Approximate values from a learned model for possibly hypothetical materials (not first-principles results):

## La5YZn8InRh4 (Cm)
ML-r²SCAN results
elastic tensor component C11: 102 GPa